Read every value below as a machine-learned estimate of what the stated method would give, not as a calculation or measurement. Some random noise has been added.

Result for the complex formed when one W atom in an interstitial position joins a vacancy decorated with one Bi on adjacent substitutional sites in germanium (remark: all defects neutral), estimated HSE06 level, stepwise interstitial binding energy: 2.4 eV.
The estimated r2SCAN+rVV10 functional places the work of separation (relaxed separated slabs minus the joined interface, per unit area, with the impurity on its preferred side) for a film of TiN(001) on Ti-ended Ti3SiC2(0001) (312 MAX structure) with 7.2 B atoms per square nanometre at the interface (remark: this method has passed no lab check, and failed one on pairs that react) at 4.0 J/m².
The complex binding energy (sum of the two neutral formation energies minus that of the neutral pair) for CeO2 containing one Li atom in place of a host Ce atom and Bi on the O sublattice as nearest neighbours, according to estimated HSE06, is about 5.8 eV.
For CdTe with a single O interstitial sitting right next to O on the Te sublattice, the binding energy (energy released when two neutral defects form a neutral pair) at the estimated HSE06 level of theory is 0.2 eV.
Applied to a single vanadium atom replacing Si and Sr on the Si sublattice on neighbouring sites in silicon, estimated HSE06 gives the binding energy (drop in energy from two distant neutral defects to one neutral pair) as 3.3 eV.
The estimated HSE06 number for the binding energy (cost of moving the two defects far apart, all species neutral) of the Al_Si substitutional defect immediately neighbouring an extra Zn atom between lattice sites in Si2N2O is about 5.70 eV.
The attachment energy (one extra neutral interstitial joining a neutral cluster, positive if bound) that estimated HSE06 assigns to germanium containing Na at an interstitial site attached to a cluster of three Al substituted next to a vacancy is 0.7 eV.
[estimated r2SCAN+rVV10] The relaxed interfacial work of separation for the interface between Ta(110) and TiN(001) (rock salt structure) containing O impurities at 5.6e14 cm⁻² (remark: this method has passed no lab check, and failed one on pairs that react) is about 1.7 J/m2.
[estimated r2SCAN] The solute segregation energy (energy with the dopant at its preferred interface site less that with it in the semiconductor) for one Ta atom in an interstitial position sitting between the HfRu film and the Si(001) surface (remark: an idealized interface) is -2.0 eV.
According to estimated r2SCAN, the segregation energy (minimum dopant energy over interface sites minus its energy within the semiconductor) for one F atom in an interstitial position at the Zr2Si (relaxed from COD 2310931)/Si(111) interface (remark: an idealized interface) equals about -2.4 eV.
The defect-pair binding energy for an extra Zn atom between lattice sites and P at a site normally held by S on neighbouring sites in WS2 (P63/mmc) (remark: all defects neutral), according to estimated HSE06, is 2.2 eV.
The short answer is that the estimated HSE06 binding energy for one Hf atom in an interstitial position in the first coordination shell of substitutional W on the Zn site in ZnSe (F-43m) (remark: all defects neutral) is about 2.0 eV.
The estimated HSE06 prediction for the pair dissociation energy (energy needed to split the neutral pair into isolated neutral defects) of Si at a site normally held by N immediately neighbouring one Mo atom in place of a host B atom in BN (F-43m) is 0.2 eV.
In estimated HSE06, the binding energy (separated minus paired, all defects neutral) associated with a pair of adjacent defects in zinc-blende BAs comprising Te at a site normally held by As and Ga occupying one B site is 0.70 eV.
Density functional theory with estimated HSE06 puts the overall cluster binding energy (all species neutral, positive when more stable than the fully separated parts) for the dopant-decorated vacancy PC3V in Si at 3.24 eV.
For a cluster of one Be and three Te substituted next to a vacancy in Si, we find the estimated HSE06 total association energy (energy released when the vacancy and all dopants come together, all species neutral) to be 10.34 eV.
Entry for one Ta atom in an interstitial position at an interface site in the CaGe/Si(110) stack (remark: an idealized interface): estimated r2SCAN interfacial segregation energy = -1.25 eV.
Result for a single In atom replacing Ga paired with an extra Ru atom between lattice sites at nearest-neighbour distance in zinc-blende GaAs (remark: all defects neutral), estimated HSE06 level, binding energy: 0.3 eV.
